Surrogate-model predictions

cubic Mg2Sn(111) with a monoclinic AsS2(100) overlayer was studied in ML-predicted r2SCAN+rVV10, where its work of separation (WoS) equals 0.96 J/m².
cubic RuAl(100) with a cubic ZrRu(110) overlayer was studied in ML-predicted r2SCAN+rVV10, where its work of separation (WoS) equals 4.92 J/m².
Within ML-predicted r2SCAN+rVV10, Fm-3m Cu(111) on P63/mmc Co(10-10) is found to have a work of separation (WoS) of 3.65 J/m².
tetragonal CuAl2(110) with a hexagonal LiPd(10-11) overlayer was studied in ML-predicted r2SCAN+rVV10, where its work of separation (WoS) equals 2.69 J/m².
I-4 Zr3Te(110) on Pm-3m YAg(100) was studied in ML-predicted r2SCAN+rVV10, where its work of separation (WoS) equals 2.69 J/m².
Within ML-predicted r2SCAN+rVV10, Cmcm Zr3AlN(001) on P4/mmm NbIr(100) is found to have a work of separation (WoS) of 4.69 J/m².
cubic Laves phase PrPt2(110) with a cubic Ir(100) overlayer was studied in ML-predicted r2SCAN+rVV10, where its work of separation (WoS) equals 4.44 J/m².
Within ML-predicted r2SCAN+rVV10, hexagonal Mg(10-10) with a hexagonal Pt2Si3(0001) overlayer is found to have a work of separation (WoS) of 2.28 J/m².
Within ML-predicted r2SCAN+rVV10, Im-3m Nb(100) on P63/mmc Re(10-10) is found to have a work of separation (WoS) of 5.07 J/m².
Within ML-predicted r2SCAN+rVV10, trigonal HfS2(0001) with a SiC(111)B [F-43m] overlayer is found to have a work of separation (WoS) of 0.62 J/m².
Within ML-predicted r2SCAN+rVV10, orthorhombic KCuO2(010) with a monoclinic YTaO4(001) overlayer is found to have a work of separation (WoS) of 0.24 J/m².
Within ML-predicted r2SCAN+rVV10, P-31c Ti6O(0001) on C2/m TaAs2(10-1) is found to have a work of separation (WoS) of 3.31 J/m².
rhombohedral YOF(0001) with a tetragonal Bi2O2Te(101) overlayer was studied in ML-predicted r2SCAN+rVV10, where its work of separation (WoS) equals 0.31 J/m².
Within ML-predicted r2SCAN+rVV10, cubic Pd3Sn(111) with a hexagonal La(0001) overlayer is found to have a work of separation (WoS) of 2.93 J/m².
Within ML-predicted r2SCAN+rVV10, a film of Pd(111) on rutile-structured ZnF2(100) (remark: this method has passed no lab check, and failed one on pairs that react) is found to have an interfacial cleavage energy of 0.57 J/m².
Within ML-predicted r2SCAN+rVV10, orthorhombic Nb5B6(010) with a hexagonal Mg(0001) overlayer is found to have a work of separation (WoS) of 2.74 J/m².
trigonal BaMg2Bi2(10-11) with a hexagonal Ru(0001) overlayer was studied in ML-predicted r2SCAN+rVV10 (remark: this method failed a lab check: work of separation), where its work of separation (WoS) equals 1.91 J/m².
Within ML-predicted r2SCAN+rVV10, orthorhombic CaBr2(100) with an orthorhombic PtSi(101) overlayer (remark: this method failed a lab check: work of separation) is found to have a work of separation (WoS) of 0.46 J/m².
Within ML-predicted r2SCAN+rVV10, a film of Rh(111) on Al2O3(100) (β-gallia type) (remark: this method failed a lab check: a work of adhesion's change between two substrates) is found to have an interfacial cleavage energy of 0.79 J/m².
cubic YZn(100) with an orthorhombic Nb2C(100) overlayer was studied in ML-predicted r2SCAN+rVV10, where its work of separation (WoS) equals 3.3 J/m².
hexagonal HfB2(10-11) with a rutile IrO2(101) overlayer was studied in ML-predicted r2SCAN+rVV10, where its work of separation (WoS) equals 3.9 J/m².
Within ML-predicted r2SCAN+rVV10, trigonal ZrS2(0001) with a monoclinic Ni5Ge3(110) overlayer (remark: this method failed a lab check: work of separation) is found to have a work of separation (WoS) of 1.05 J/m².
bcc Li(110) with a cubic LaRh2(111) overlayer was studied in ML-predicted r2SCAN+rVV10, where its work of separation (WoS) equals 1.77 J/m².
Within ML-predicted r2SCAN+rVV10, orthorhombic BaAg2(011) with a fcc Pt(111) overlayer is found to have a work of separation (WoS) of 2.68 J/m².